Surrogate-model predictions

h-BN (P6₃/mmc, No. 194), pair made of N on the B site and a Se atom occupying a N lattice site (N_B–Se_N)
functional: estimated hybrid DFT (HSE06)
remark: shallow levels aren't counted
(1+/0) level relative to the valence band maximum: 2.96 eV

2H-WS₂ (P6₃/mmc, No. 194), pair made of a Te atom occupying a S lattice site and N in an interstitial position (Te_S–Nᵢ)
functional: estimated hybrid DFT (HSE06)
remark: shallow levels aren't counted
(1+/0) level relative to the valence band maximum: 0.56 eV

2H-AlN, pair made of a P atom occupying an Al lattice site and Cr in an interstitial position (P_Al–Crᵢ)
functional: ML-hybrid DFT (HSE06)
remark: shallow levels aren't counted
(3+/2+) level relative to the valence band maximum: 2.16 eV

Ga1 In1 O4 Zn1 (P2/m, No. 10), pair made of a Zr atom occupying a Zn lattice site and a Zn vacancy (Zr_Zn–V_Zn), modeled as an ordered alloy
functional: surrogate hybrid DFT (HSE06)
remark: shallow levels aren't counted
(2+/1+) level relative to the valence band maximum: 0.49 eV

A-type La₂O₃, pair made of a Be atom occupying a La lattice site and an O vacancy (Be_La–V_O)
functional: ML-predicted hybrid DFT (HSE06)
remark: shallow levels aren't counted
(3+/2+) level relative to the valence band maximum: 0.95 eV

zinc blende AlAs (F-43m, No. 216), pair made of a F atom occupying an As lattice site and a F atom occupying an As lattice site (F_As–F_As)
functional: ML-predicted hybrid DFT (HSE06)
remark: shallow levels aren't counted
(0/2−) level relative to the valence band maximum: 2 eV

wurtzite BeO (P63mc), Cd on Be's site next to interstitial Li
functional: ML-hybrid DFT (HSE06)
remark: shallow levels aren't counted
(2+/1+) level relative to the valence band maximum: 0.54 eV

θ-Al₂O₃ (C2/m, No. 12), pair made of a Mo atom occupying an Al lattice site and a Zn atom occupying an Al lattice site (Mo_Al–Zn_Al)
functional: ML-hybrid DFT (HSE06)
remark: shallow levels aren't counted
(0/1−) level relative to the valence band maximum: 4.27 eV

Hf1 O4 Zr1 (Pc, No. 7), pair made of an O vacancy and Li in an interstitial position (V_O–Liᵢ), modeled as an ordered alloy
functional: ML-predicted hybrid DFT (HSE06)
remark: shallow levels aren't counted
(1+/0) level relative to the valence band maximum: 4.74 eV

monoclinic ZrO₂, pair made of a W atom occupying a Zr lattice site and C in an interstitial position (W_Zr–Cᵢ)
functional: ML-hybrid DFT (HSE06)
remark: shallow levels aren't counted
(1−/2−) level relative to the valence band maximum: 4.29 eV

diamond (C), pair made of Co in an interstitial position and H in an interstitial position (Coᵢ–Hᵢ)
functional: ML-estimated hybrid DFT (HSE06)
remark: shallow levels aren't counted
(2+/1+) level relative to the valence band maximum: 0.02 eV

baddeleyite-type HfO₂, pair made of C in an interstitial position and H in an interstitial position (Cᵢ–Hᵢ)
functional: ML-estimated hybrid DFT (HSE06)
remark: shallow levels aren't counted
(1−/3−) level relative to the valence band maximum: 4.79 eV

rutile GeO₂, pair made of a Cu atom occupying a Ge lattice site and a S atom occupying an O lattice site (Cu_Ge–S_O)
functional: surrogate hybrid DFT (HSE06)
remark: shallow levels aren't counted
(4+/3+) level relative to the valence band maximum: 0.69 eV

wurtzite GaN (P6₃mc, No. 186), pair made of a Cl atom occupying a N lattice site and a Sc atom occupying a Ga lattice site (Cl_N–Sc_Ga)
functional: surrogate hybrid DFT (HSE06)
remark: shallow levels aren't counted
(2+/0) level relative to the valence band maximum: 3.01 eV

diamond-cubic Ge, pair made of the vacancy and K in an interstitial position (V_Ge–Kᵢ)
functional: estimated hybrid DFT (HSE06)
remark: shallow levels aren't counted
(1−/2−) level relative to the valence band maximum: 0.36 eV

β-Ga2O3 (C2/m), vacancy of O next to interstitial Li
functional: ML-hybrid DFT (HSE06)
remark: shallow levels aren't counted
(3+/1+) level relative to the valence band maximum: 2.39 eV

sphalerite ZnSe, pair made of a Br atom occupying a Se lattice site and a Nb atom occupying a Zn lattice site (Br_Se–Nb_Zn)
functional: ML-hybrid DFT (HSE06)
remark: shallow levels aren't counted
(2+/1+) level relative to the valence band maximum: 1.38 eV

4H-SiC (P6₃mc, No. 186), pair made of a Na atom occupying a C lattice site and F in an interstitial position (Na_C–Fᵢ)
functional: ML-predicted hybrid DFT (HSE06)
remark: shallow levels aren't counted
(1−/2−) level relative to the valence band maximum: 2.14 eV

Cu2 O1 (Pn-3m, No. 224), pair made of a Ba atom occupying a Cu lattice site and a Sn atom occupying a Cu lattice site (Ba_Cu–Sn_Cu)
functional: ML-predicted hybrid DFT (HSE06)
remark: shallow levels aren't counted
(2+/1+) level relative to the valence band maximum: 1.1 eV

rutile SnO₂ (P4₂/mnm, No. 136), pair made of a Mn atom occupying a Sn lattice site and a Zn atom occupying a Sn lattice site (Mn_Sn–Zn_Sn)
functional: ML-hybrid DFT (HSE06)
remark: shallow levels aren't counted
(1−/2−) level relative to the valence band maximum: 2.09 eV

cubic GaAs, pair made of a Re atom occupying a Ga lattice site and Ni in an interstitial position (Re_Ga–Niᵢ)
functional: estimated hybrid DFT (HSE06)
remark: shallow levels aren't counted
(2+/1+) level relative to the valence band maximum: 0.15 eV

α-quartz SiO₂ (P3₂21, No. 154), pair made of a F atom occupying an O lattice site and Cu in an interstitial position (F_O–Cuᵢ)
functional: surrogate hybrid DFT (HSE06)
remark: shallow levels aren't counted
(3+/2+) level relative to the valence band maximum: 0.61 eV

periclase (MgO), pair made of a Sr atom occupying a Mg lattice site and a Te atom occupying an O lattice site (Sr_Mg–Te_O)
functional: ML-estimated hybrid DFT (HSE06)
remark: shallow levels aren't counted
(1+/0) level relative to the valence band maximum: 1.73 eV

HfSiO4 (I41/amd), Mn on Si's site next to Y on Hf's site
functional: estimated hybrid DFT (HSE06)
remark: shallow levels aren't counted
(0/1−) level relative to the valence band maximum: 2.19 eV